Task: estimate the ML-r²SCAN+rVV10 result for C8HTlCl4O2 (P-1).
Answer: CBM effective mass 3.4 m_e

Q: What does ML-r²SCAN+rVV10 with HSE06 band edges give for a film of Sr3BiN(100) [Pm-3m] on Ta3N5(110) [Cmcm]?
A: The VBM of the film relative to the substrate is 1.60 eV.

Q: What does ML-r²SCAN with HSE06 band edges give for a native O interstitial in C10H8Cl4O6Pb (C2/c, No. 15) (growth conditions giving the lowest defect formation energy) (remark: further charges may be stable)?
A: The defect formation enthalpy with the Fermi energy at midgap is 1.67 eV.

Task: estimate the ML-RPBE result for Ti28Ag12Si2C21(001) surface (P-1, No. 2).
Answer: hydrogen adsorption energy calculated with the RPBE functional -0.18 eV

Q: What does ML-r²SCAN+rVV10 give for the Ge–Hf antisite pair in HfGeTe6 (C2/m, No. 12) (charge: 0)?
A: The energy cost of swapping two nearby atoms is 0.90 eV.

Task: estimate the ML-r2SCAN meta-GGA result for amorphous Zr75Ta25 oxide (remark: a learned potential made the glass).
Answer: static k value 23.0

Task: estimate the ML-r²SCAN+rVV10 with HSE06 band edges result for a NbS2 contact to ML MoSSe (Se side down) (remark: this method failed a lab check).
Answer: electron barrier height 1.84 eV

Q: What does ML-r2SCAN meta-GGA give for a neutral Ni vacancy in Sc4PdNi3 (P4/mmm, No. 123) (nickel-rich environment)?
A: The formation enthalpy is 1.06 eV.

Task: estimate the ML-r²SCAN+rVV10 with HSE06 band edges result for a film of Cu2MgSiS4(110) [Pmn2_1] on TiO2(101) [I4_1/amd].
Answer: VBM of the film relative to the substrate 2.68 eV

Q: What does ML-r²SCAN+rVV10 give for glassy HfAlSiON (27.2 at.% Hf, 6.8 at.% Al, 6 at.% Si, 27 at.% O and 33 at.% N) (remark: a learned potential made the glass)?
A: The mass density (ρ) is 8.22 g/cm^3.

Q: What does ML-r2SCAN meta-GGA give for the (110) surface of Ti2NbTe (P4/mmm)?
A: The surface energy is 1.10 J m-2.

Q: What does ML-r2SCAN meta-GGA give for Ca16Te7Se8S (P2)?
A: The static k value is 12.4.

Task: estimate the ML-r²SCAN+rVV10 with HSE06 band edges result for a Bi4Se3(0001) [R-3m]/Bi12SiO20(110) [I23] Schottky contact (remark: this method failed a lab check).
Answer: electron barrier height 1.52 eV

Task: estimate the ML-r²SCAN with HSE06 band edges result for ReO3/ZnO(0001) (remark: this method failed a lab check).
Answer: electron barrier height 0.37 eV

Q: What does ML-r²SCAN with hybrid band edges give for a-La0.9Be0.1O1.45 on top of GaN (remark: a learned potential made the glass; this method failed a lab check)?
A: The conduction band discontinuity (barrier for electrons) is 1.75 eV.

Q: What does ML-HSE06+SOC give for the In0.25Ga0.75As0.3125Sb0.6875–InAs1−xSbx (x = 0.0625) heterointerface on a (001) GaSb substrate (remark: this method failed a lab check)?
A: The CBM of the second layer relative to the first layer is -0.50 eV.

Q: What does ML-r2SCAN meta-GGA give for a-SiO2/(Lu,Ra)Ox/a-HfO2 (Lu:Ra = 50:50 in the interlayer) (remark: a learned potential made the glass; this method failed a lab check; the HfO2 is largely crystalline)?
A: The threshold voltage shift is -0.687 V.

Task: estimate the ML-r2SCAN meta-GGA result for Ca9CdO10(001) surface (C2/m, No. 12).
Answer: ionization potential (IP) 4.35 eV

Task: estimate the ML-r2SCAN meta-GGA result for BaNiIr (Imma, No. 74).
Answer: E_f -0.06 eV atom⁻¹

Q: What does ML-r²SCAN+rVV10 with HSE06 band edges give for a film of Sc2O2S(0001) [P6_3/mmc] on In4Sn3O12(01-1) [P-1]?
A: The VBM of the film relative to the substrate is 1.90 eV.

Q: What does ML-r2SCAN meta-GGA give for Sc2Rh4InGa (P4/mmm, No. 123)?
A: The modulus of rigidity (G) is 80 GPa.

Task: estimate the ML-r²SCAN+rVV10 result for InGa15N16 (I-43m, No. 217).
Answer: E_f -0.65 eV atom⁻¹

Task: estimate the ML-r²SCAN+rVV10 result for glassy titanium gallium tantalum oxide (Ti0.5Ga0.41Ta0.09O1.84) (remark: a learned potential made the glass).
Answer: mass density (ρ) 4.85 g/cm^3

Q: What does ML-HSE06 hybrid DFT give for CsSeO2F (Pnma)?
A: The predicted band-gap energy is 5.27 eV.

Q: What does ML-r2SCAN meta-GGA give for MgPdCuAl (F-43m, No. 216)?
A: The predicted band-gap energy is 0.00 eV.

Task: estimate the ML model of a learned potential result for amorphous Ta57La19Sc16Si8 oxide.
Answer: mass density (ρ) 6.09 g/cm^3

Task: estimate the ML-HSE06 hybrid DFT result for vanadium on the In site in orthorhombic InVO4 (remark: further charges may be stable).
Answer: (+1/0) donor level above the valence band 2.25 eV

Q: What does ML-r2SCAN meta-GGA give for Ba24Al7Ga21Co3Pd (Imm2, No. 44)?
A: The intraband plasma frequency is 1.35 eV.

Task: estimate the ML-r²SCAN+rVV10 result for glassy Si0.642C0.358:H (33 at.% H, 2.148 g/cc) (remark: a learned potential made the glass).
Answer: per-atom formation energy 0.11 eV atom⁻¹

Q: What does ML-HSE06 hybrid DFT give for CdAl2SnAs4 (Pmn2_1, No. 31)?
A: The predicted band-gap energy is 1.42 eV.

Task: estimate the ML-r2SCAN meta-GGA result for SnGe2O6 (P-31m).
Answer: CBM effective mass 0.230 m_e

Q: What does ML-r2SCAN meta-GGA give for O and La on each other's sites in LaC2AtO6 (C2/c) (charge: 0)?
A: The energy cost of swapping two nearby atoms is 8.09 eV.